At the ML-r2SCAN with HSE06 band edges level, titanium monosilicide on aluminum nitride (0001) (remark: this method failed a lab check) shows a φ_Bn of 2.52 eV.
At the ML-r2SCAN with HSE06 band edges level, Mo8P5 on AlGaAs2(001) (remark: this method failed a lab check) shows a φ_Bn of 0.97 eV.
At the ML-r2SCAN with HSE06 band edges level, Fe2CuGe2 on InAs(001) (remark: this method failed a lab check) shows a φ_Bn of -0.38 eV.
At the ML-r2SCAN with HSE06 band edges level, AuCu3 on aluminum nitride (0001) (remark: this method failed a lab check) shows a φ_Bn of 2.45 eV.
At the ML-r2SCAN with HSE06 band edges level, PtSn2 on c-BN(110) (remark: this method failed a lab check) shows a φ_Bn of 2.21 eV.
According to ML-r2SCAN with HSE06 band edges, Fe3Ge on germanium(110) (remark: this method failed a lab check) has a φ_Bn of 0.51 eV.
At the ML-r2SCAN with HSE06 band edges level, Nb6C5 on 4H-SiC(0001) (remark: this method failed a lab check) shows a φ_Bn of 0.47 eV.
According to ML-r2SCAN with HSE06 band edges, Ni2Ga3 on indium phosphide (110) (remark: this method failed a lab check) has a φ_Bn of 0.32 eV.
At the ML-r2SCAN with HSE06 band edges level, YPb3 on indium phosphide (001) (remark: this method failed a lab check) shows a φ_Bn of 0.05 eV.
According to ML-r2SCAN with HSE06 band edges, MgCu2 on silicon(001) (remark: this method failed a lab check) has a φ_Bn of 0.38 eV.
At the ML-r2SCAN with HSE06 band edges level, Mo2N on CdZnTe2(001) (remark: this method failed a lab check) shows a φ_Bn of 0.77 eV.
According to ML-r2SCAN with HSE06 band edges, ScCu2Ga on silicon(111), with W segregation (remark: this method failed a lab check) has a φ_Bn of 0.27 eV.
According to ML-r2SCAN with HSE06 band edges, dihafnium silicide on aluminum nitride (000-1) (remark: this method failed a lab check) has a φ_Bn of 1.97 eV.
According to ML-r2SCAN with HSE06 band edges, ScIr2 on CdZnTe2(001) (remark: this method failed a lab check) has a φ_Bn of 0.58 eV.
At the ML-r2SCAN with HSE06 band edges level, Pd2B on AlGaN2(0001) (remark: this method failed a lab check) shows a φ_Bn of 2.08 eV.
At the ML-r2SCAN with HSE06 band edges level, YGa2 on cadmium telluride (001) (remark: this method failed a lab check) shows a φ_Bn of 0.25 eV.
According to ML-r2SCAN with HSE06 band edges, La2Sb on AlAs(110) (remark: this method failed a lab check) has a φ_Bn of 0.64 eV.
At the ML-r2SCAN with HSE06 band edges level, HfIr3 on 4H-SiC(0001) (remark: this method failed a lab check) shows a φ_Bn of 1.42 eV.
According to ML-r2SCAN with HSE06 band edges, Rh2Si on O-terminated diamond(111) (remark: this method failed a lab check) has a φ_Bn of 3.53 eV.
At the ML-r2SCAN with HSE06 band edges level, VPd3 on β-Ga2O3(001) (remark: this method failed a lab check) shows a φ_Bn of 0.47 eV.
According to ML-r2SCAN with HSE06 band edges, Au3Zn on AlGaN2(0001) (remark: this method failed a lab check) has a φ_Bn of 1.67 eV.
According to ML-r2SCAN with HSE06 band edges, YIr on cadmium telluride (001) (remark: this method failed a lab check) has a φ_Bn of 0.13 eV.
According to ML-r2SCAN with HSE06 band edges, ScCu on diamond(110) (remark: this method failed a lab check) has a φ_Bn of 4.38 eV.
According to ML-r2SCAN with HSE06 band edges, IrSn on BeTe(110) (remark: this method failed a lab check) has a φ_Bn of 1.83 eV.